Estimates, from a fitted model

Table. ML-estimated band gap [electronvolts].
Cu2GeSe2.8S0.2 0.98
DyAl3Tl3OF13 5.48
Ge0.2Te0.28Pb0.72Se0.8 0.44
BaB6C8 1.19
Hf2Fe2O7 2.05
Na0.9K0.1F 10.74
Bi1 Cl6 K2 Li1 (No. 225) 3.31
Cl6 Co1 Cs2 Na1 2.80
LiBi3Br1.92N0.08O4 2.92
Sc0.2Y3.8GaSbS9 2.06
Ag3SBr0.3Cl0.7 1.23
HfS0.66Se1.34 1.36
Bi1 In1 S2 Se2 Zn1 1.49
Dy0.98Y0.02CrO3 3.23
CdSnS3 2.00
As2 Ca1 O11 V2 2.42
Gd1 N1 S3 2.30
Rb0.95Na0.05AsS2 2.34
Bi1 O8 P2 Tb1 4.39
B1 Bi1 C6 F4 3.27
CsSn0.77Ge0.23Br3 1.89
Dy3 Ga1 H3 O5 Rb1 4.28
Ag1 As3 Pb1 S6 (No. 43) 1.73
Ag2 Se4 Sn1 Sr1 (No. 121) 1.22
Mn2Nb6Sb3AsO32 2.62
Li1.88Ag0.12CdSnS4 2.70
Ba1.8Sr0.2Bi2O5 2.90
InGe0.05Sn0.95SbSe 0.39
H9 Re1 Sr1 3.73
KHoHgS3 3.03
S8 Ta2 Zn3 1.73
Cs2ReBr6 2.07